Machine-learning estimates (not calculations).

ML-r2SCAN+rVV10 predicts that B16H14I2N2 (space group P21/c) has an E_form of -0.2 eV/atom.
ML-r²SCAN predicts that AlCdLiP2 (space group I212121) has an isotopically pure average lattice thermal conductivity at 300 K (r2SCAN, BTE) of 5 W m-1 K-1.
ML-r2SCAN+rVV10 gives C9Li9N3O2Si2 (space group P1) a hole mass of 2.1 m_e.
ML-r2SCAN+rVV10 predicts that Ca5Se8Sn2Te2 (space group P3m1) has an E_form of -1.5 eV/atom.
ML-r²SCAN gives Pd with S in solid solution (600 K) a grain-boundary segregation free energy ΔG_seg of -1.1 eV.
ML-r2SCAN, quasi-harmonic to first order predicts that O3SrTl (space group Pm-3m) has an αV/3 at 300 K (r2SCAN) of 18 ppm/°C.
ML-r2SCAN on a learned potential's paths gives Bi vacancy migration in Bi2S3 (space group P-3m1) (ion charge: 3, path: the easiest) a migration energy of 1.3 eV.
ML-r2SCAN+rVV10 predicts that P21/c BaO2H2(10-1) on P42/nmc HfO2(101) (remark: this method failed a lab check) has a work of separation per unit area of 1.1 J/m^2.
ML-HSE predicts that Tl2W2O7 (space group P21/c) has an optical dielectric constant of 4.9.
ML-r2SCAN+rVV10 gives β-K2SO4-type Br4Rb2Zn a hole mass of 2.0 m_e.
ML-r2SCAN+rVV10 gives GeO (space group P21/m) a bulk elastic modulus of 35 GPa.
ML-r2SCAN+rVV10 with HSE06 band edges gives a cubic ZnGa2O4 (100)/tetragonal Li2CN2 (100) stack an Ev(ZnGa2O4) - Ev(Li2CN2) of -2.1 eV.